crystalline Lu deposited on a-Al2O3 by ML-r²SCAN (remark: a learned potential made the glass) => unrelaxed Wad 4.83 J/m^2
SnZnLa2S5 (space group P21) by ML-r2SCAN, over all directions => electron effective mass m* 0.84 mₑ
V2TlRb3O8 (space group P-3m1) by ML-r2SCAN+U => bulk modulus B0 46.1 GPa
ordered AlSb0.25As0.75 (space group Amm2) by ML-HSE => predicted band gap 1.19 eV
LaY3Zn6GaNi3 (space group Imm2) by ML-r²SCAN => predicted band gap 0.00 eV
a-Si0.7Sn0.3O2/monolayer WS2 heterojunction by ML-r2SCAN with hybrid band edges (remark: a learned potential made the glass; this method failed a lab check) => CBO (Si0.7Sn0.3O2 − WS2) 0.46 eV
P6422 TaSi2(10-11) on Fm-3m PbSe(100) by ML-r2SCAN+rVV10 with HSE06 band edges (remark: this method failed a lab check) => barrier height ΦBn -0.17 eV
HfAs2Se6 (space group Fdd2) by ML-r2SCAN+rVV10 => predicted band gap 1.38 eV